InZr2Cu4Si4 (Immm) by ML-r2SCAN => smallest principal value of unscreened ħω_p 2.79 eV
Ca3Pt7Bi2 (R-3m) by ML-r2SCAN => smallest principal value of unscreened ħω_p 2.57 eV
IrPd5Zn6 (Cmmm) by ML-r²SCAN+rVV10 => smallest principal value of unscreened ħω_p 5.24 eV
Ti8Si (Cmmm) by ML-r2SCAN => smallest principal value of unscreened ħω_p 2.01 eV
ZrVB4 (Immm) by ML-r2SCAN => smallest principal value of unscreened ħω_p 4.43 eV
Ta4Pd3Se12 (C2/m) by ML-r²SCAN+rVV10 => smallest principal value of unscreened ħω_p 0.57 eV
HfRhGa2 (P2_1/m) by ML-r2SCAN => smallest principal value of unscreened ħω_p 2.96 eV
F2PtAl2 (C2/m) by ML-r2SCAN => smallest principal value of unscreened ħω_p 0.85 eV
SnCuTe2 (Fmm2) by ML-r2SCAN => smallest principal value of unscreened ħω_p 1.55 eV
Hf2ScNbZn2Rh2 (P1) by ML-r2SCAN => smallest principal value of unscreened ħω_p 2.32 eV
Y3IrSi3 (C2/m) by ML-r2SCAN => smallest principal value of unscreened ħω_p 1.90 eV
Al2Ni6Pd (I4/mmm) by ML-r2SCAN => smallest principal value of unscreened ħω_p 3.75 eV
HfNiGe (Cmcm) by ML-r2SCAN => smallest principal value of unscreened ħω_p 1.89 eV
BaSrIn2Sn2 (P6_3/mmc) by ML-r2SCAN => smallest principal value of unscreened ħω_p 1.57 eV
Re2TeIr10 (Pnma) by ML-r2SCAN => smallest principal value of unscreened ħω_p 2.20 eV
LaY7Al40Cr7Fe (C2/m) by ML-r2SCAN => smallest principal value of unscreened ħω_p 1.80 eV